Surrogate-model predictions

Calculations on In hopping between interstitial positions in zircon-type ZrSiO4 (+1 charge state) with estimated DFT (r2SCAN) yield a migration barrier of 0.17 eV.
With ML-estimated DFT (r2SCAN), we obtain for Br hopping between interstitial positions in diamond-cubic Si (+3 charge state) a migration barrier of 1.93 eV.
With ML-estimated DFT (r2SCAN), we obtain for the Cl–vacancy pair moving on the Si sublattice in 4H-SiC (+1 charge state) a migration barrier of 5.38 eV.
With estimated DFT (r2SCAN), we obtain for Al migration by the interstitial mechanism in GaAs (space group F-43m) (zinc-blende, charge -1) a migration barrier of 1.14 eV.
Calculations on S migration by the interstitial mechanism in YOF (space group R-3m) (rhombohedral, charge -2) with ML-DFT (r2SCAN) yield a migration barrier of 1.77 eV.
Calculations on Mn hopping between interstitial positions in θ-Al2O3 (+3 charge state) with ML-predicted DFT (r2SCAN) yield a migration barrier of 0.97 eV.
Calculations on the N–vacancy pair moving on the As sublattice in zinc-blende AlAs (-3 charge state) with ML-DFT (r2SCAN) yield a migration barrier of 2.71 eV.
Calculations on W migration by the interstitial mechanism in Ge (space group Fd-3m) (diamond-cubic, charge +2) with ML-estimated DFT (r2SCAN) yield a migration barrier of 1.12 eV.
Calculations on C hopping between interstitial positions in β-Si3N4 (+2 charge state) with ML-estimated DFT (r2SCAN) yield a migration barrier of 1.08 eV.
Calculations on Na hopping between interstitial positions in monoclinic ZrO2 (+1 charge state) with surrogate DFT (r2SCAN) yield a migration barrier of 2.32 eV.
Calculations on the N–vacancy pair moving on the O sublattice in tetragonal SrTiO3 (-1 charge state) with ML-predicted DFT (r2SCAN) yield a migration barrier of 2.37 eV.
Calculations on the Fe–vacancy pair moving on the Hf sublattice in monoclinic HfO2 (-5 charge state) with surrogate DFT (r2SCAN) yield a migration barrier of 2.51 eV.
With ML-estimated hybrid DFT (HSE06), we obtain for Fe migration by the vacancy mechanism in GeO2 (space group P42/mnm) (rutile, on Ge's site, paired with a vacancy of Ge, charge -5) a migration barrier of 2.52 eV.
With ML-DFT (r2SCAN), we obtain for Co hopping between interstitial positions in zinc-blende ZnS (+1 charge state) a migration barrier of 0.57 eV.
Calculations on Na migration by the vacancy mechanism in NiSi (space group Pnma) (orthorhombic, on Ni's site, paired with a vacancy of Ni) with estimated DFT (r2SCAN) yield a migration barrier of 2.48 eV.
Calculations on I hopping between interstitial positions in bixbyite In2O3 (-1 charge state) with surrogate DFT (r2SCAN) yield a migration barrier of 1.47 eV.
With surrogate DFT (r2SCAN), we obtain for the Si–vacancy pair moving on the Zn sublattice in zinc-blende ZnTe (-2 charge state) a migration barrier of 1.62 eV.
Calculations on the Se–vacancy pair moving on the O sublattice in α-quartz SiO2 (neutral) with ML-DFT (r2SCAN) yield a migration barrier of 4.78 eV.
With ML-estimated hybrid DFT (HSE06), we obtain for Mn hopping between interstitial positions in ordered ferroelectric HfZrO4 (+3 charge state) a migration barrier of 2.25 eV.
With ML-DFT (r2SCAN), we obtain for Se hopping between interstitial positions in hexagonal BN (+2 charge state) a migration barrier of 0.36 eV.
With ML-predicted DFT (r2SCAN), we obtain for vanadium hopping between interstitial positions in ordered zinc-blende SiGe (+1 charge state) a migration barrier of 1.08 eV.
With ML-estimated DFT (r2SCAN), we obtain for Sb hopping between interstitial positions in zinc-blende BAs (+3 charge state) a migration barrier of 2.73 eV.
Calculations on Mn hopping between interstitial positions in zinc-blende CdTe (+1 charge state) with surrogate DFT (r2SCAN) yield a migration barrier of 0.45 eV.
Calculations on Ta hopping between interstitial positions in zinc-blende GaSb (+1 charge state) with ML-estimated hybrid DFT (HSE06) yield a migration barrier of 1.42 eV.